Estimated by a model fitted to DFT

* Pm-3n Mo3Si(100) on Fm-3m Cs2TeBr6(100): surrogate r2SCAN+rVV10 (remark: this method failed a lab check: work of separation) separation work 0.57 J/m²
* I4/mmm In(101) on P63/mmc K3Sb(0001): surrogate r2SCAN+rVV10 (remark: this method failed a lab check: work of separation) separation work 0.75 J/m²
* I4/mmm TiGa3(112) on C2/m Y2Si2O7(110): surrogate r2SCAN+rVV10 (remark: this method failed a lab check: work of separation) separation work 0.92 J/m²
* orthorhombic BaB2Se6(001) covered by orthorhombic CaSnO3(001): surrogate r2SCAN+rVV10 separation work 0.46 J/m²
* cubic VN(100) covered by cubic Ti3InN(100): surrogate r2SCAN+rVV10 separation work 4.68 J/m²
* tetragonal Sr4As2O(001) covered by cubic K2Te(110): surrogate r2SCAN+rVV10 separation work 0.43 J/m²
* Pm-3m FeRh(111) on Pbam Y4C5(010): surrogate r2SCAN+rVV10 separation work 3.8 J/m²
* Pm-3m VIr3(100) on I41/amd BaCu2O2(001): surrogate r2SCAN+rVV10 (remark: this method failed a lab check: work of separation) separation work 2.06 J/m²
* cubic Mg2Si(110) covered by cubic ScPtSb(110): surrogate r2SCAN+rVV10 separation work 2.1 J/m²
* orthorhombic Cu2CdSiSe4(010) covered by hexagonal FeSn(20-21): surrogate r2SCAN+rVV10 (remark: this method failed a lab check: work of separation) separation work 0.82 J/m²
* P-3m1 Ni2In3(01-11) on Fd-3m LiGa(111): surrogate r2SCAN+rVV10 separation work 1.41 J/m²
* cubic HfN(100) covered by trigonal Ti3O(10-11): surrogate r2SCAN+rVV10 separation work 2.65 J/m²
* Sb(0001) on ZrC(001) (rock salt structure): surrogate r2SCAN+rVV10 (remark: this method has passed no lab check, and failed one on pairs that react) ideal work of separation (W_sep) 0.77 J/m²
* cubic YbPd(111) covered by tetragonal WSi2(101): surrogate r2SCAN+rVV10 separation work 3.14 J/m²
* Fd-3m LaRu2(110) on Pnma GdAlO3(001): surrogate r2SCAN+rVV10 (remark: this method failed a lab check: work of separation) separation work 2.01 J/m²
* orthorhombic Au2O3(100) covered by orthorhombic Bi2GeO5(100): surrogate r2SCAN+rVV10 separation work 1.73 J/m²
* Ba(110) on Sr-ended SrZrO3(010) (orthorhombic perovskite structure): surrogate r2SCAN+rVV10 (remark: this method failed a lab check: a work of adhesion's change between two substrates) ideal work of separation (W_sep) 0.82 J/m²
* Im-3m Ta(100) on P42/mnm MoO2(100): surrogate r2SCAN+rVV10 separation work 3.24 J/m²
* cubic CrN(100) covered by tetragonal Ti2N(210): surrogate r2SCAN+rVV10 (remark: this method failed a lab check: work of separation) separation work 3.45 J/m²
* Pm-3n V3Si(110) on P-43m Cu3TaS4(110): surrogate r2SCAN+rVV10 (remark: this method failed a lab check: work of separation) separation work 2.7 J/m²
* P63/mmc Ta2GaC(0001) on Pm-3m CsHgF3(100): surrogate r2SCAN+rVV10 (remark: this method failed a lab check: work of separation) separation work 4.18 J/m²
* P6422 TaSi2(0001) on Amm2 BaTiO3(010): surrogate r2SCAN+rVV10 (remark: this method failed a lab check: work of separation) separation work 2.02 J/m²
* orthorhombic BeO2H2(001) covered by cubic KBr(100): surrogate r2SCAN+rVV10 separation work 0.41 J/m²
* cubic NbRuSb(100) covered by orthorhombic PbZrO3(001): surrogate r2SCAN+rVV10 separation work 1.51 J/m²
* tetragonal RuO2(100) covered by orthorhombic LaRh(010): surrogate r2SCAN+rVV10 separation work 3.13 J/m²
* cubic LuRh2(100) covered by cubic Ti3AlC(100): surrogate r2SCAN+rVV10 separation work 3.95 J/m²
* orthorhombic Ni2Si(001) covered by cubic Ni3Ge(110): surrogate r2SCAN+rVV10 separation work 5.51 J/m²
* hexagonal Ti3Al(0001) covered by orthorhombic Ni2Ge(001): surrogate r2SCAN+rVV10 separation work 4.58 J/m²
* orthorhombic LaRh(001) covered by cubic Ac(111): surrogate r2SCAN+rVV10 separation work 2.01 J/m²
* cubic ScPt(111) covered by rhombohedral PtTe(0001): surrogate r2SCAN+rVV10 separation work 1.71 J/m²
* cubic LaZn(100) covered by hexagonal Zr(10-11): surrogate r2SCAN+rVV10 separation work 2.77 J/m²
* monoclinic Ir4Si5(100) covered by monoclinic NbTe2(20-1): surrogate r2SCAN+rVV10 separation work 1.15 J/m²